Machine-learning estimates, not calculations

{"compound": "m-HfO2", "system": "Al_Hf-Ni_i complex", "method": "surrogate HSE06", "remark": "shallow levels aren't counted", "+1/0 level relative to the VBM [eV]": 2.56}